Crystal; Theory; Remark; Modulus of elasticity in tension [GPa]
glassy 81.7ZnO-18.3Ga2O3 (mol%); ML-r2SCAN+rVV10; a learned potential made the glass; 92